Estimates for ideal, clean interfaces

compound  method  remark  work of separation [J/m²]
CsPbBr3(010) [Pnma] with a Ba2Nb5O9(001) [P4/mmm] overlayer  surrogate r2SCAN+rVV10  this method failed a lab check: work of separation  0.89
Ba3V2O8(01-12) [R-3m] with a CaSnO3(001) [Pnma] overlayer  surrogate r2SCAN+rVV10  -  1.25
CaCd2As2(0001) [P-3m1] with a Sb2Te(0001) [P-3m1] overlayer  surrogate r2SCAN+rVV10  this method failed a lab check: work of separation  0.6
R-3m NaRhO2(10-14) on Fm-3m NaI(100)  surrogate r2SCAN+rVV10  -  0.44
Ti3AlC(111) [Pm-3m] with a WC(11-20) [P-6m2] overlayer  surrogate r2SCAN+rVV10  -  5.93
RbLaSe2(0001) [R-3m] with a CuAu(001) [P4/mmm] overlayer  surrogate r2SCAN+rVV10  this method failed a lab check: work of separation  0.34
P63/mcm Sc5Ge3(10-10) on Fm-3m Ca(100)  surrogate r2SCAN+rVV10  -  1.63
V2GaC(0001) [P63/mmc] with a Fe3O4(111) [Fd-3m] overlayer  surrogate r2SCAN+rVV10  -  3.98
LaPb3(110) [Pm-3m] with a TaN(10-11) [P-6m2] overlayer  surrogate r2SCAN+rVV10  -  2.28
interface between K(110) and Ni2B(101)  surrogate r2SCAN+rVV10  this method has passed no lab check, and failed one on pairs that react  1.35
Pm-3n V3Si(100) on Pnma TiB(001)  surrogate r2SCAN+rVV10  -  4.2
CaZn2P2(0001) [P-3m1] with a MnTe(0001) [P63/mmc] overlayer  surrogate r2SCAN+rVV10  -  0.46
Fm-3m Co(100) on Fm-3m SrTe(100)  surrogate r2SCAN+rVV10  this method failed a lab check: work of separation  1.15
Ga2AsP(112) [P-4m2] [zincblende (110)] with a Co2MnSi(110) [Fm-3m] overlayer  surrogate r2SCAN+rVV10  this method failed a lab check: work of separation  2.24
AgTcO4(001) [I41/a] with a NdPt2(110) [Fd-3m] overlayer  surrogate r2SCAN+rVV10  this method failed a lab check: work of separation  2.41
YNiSb(110) [F-43m] with a LiPb(11-20) [R-3m] overlayer  surrogate r2SCAN+rVV10  this method failed a lab check: work of separation  1.45
FeNi3(111) [Pm-3m] with an AcH2(111) [Fm-3m] overlayer  surrogate r2SCAN+rVV10  -  2.41
Rb2TeCl6(110) [Fm-3m] with an Y3TaO7(100) [C2221] overlayer  surrogate r2SCAN+rVV10  -  0.79
MgSiAs2(101) [I-42d] with a NbO(100) [Pm-3m] overlayer  surrogate r2SCAN+rVV10  this method failed a lab check: work of separation  2.4
CaCd2P2(0001) [P-3m1] with a WB(001) [I41/amd] overlayer  surrogate r2SCAN+rVV10  this method failed a lab check: work of separation  1.17
interface between Ir(001) and Sn-ended Zr2SnC(0001)  surrogate r2SCAN+rVV10  this method has passed no lab check, and failed one on pairs that react  4.34
Pm-3m YPt3(111) on Fm-3m NiSi2(111)  surrogate r2SCAN+rVV10  -  3.15
TiW(111) [Fd-3m] [bcc (111)] with a ScGe(010) [Cmcm] overlayer  surrogate r2SCAN+rVV10  -  3.21
Fdd2 PtF4(110) on P41212 TeO2(110)  surrogate r2SCAN+rVV10  -  0.97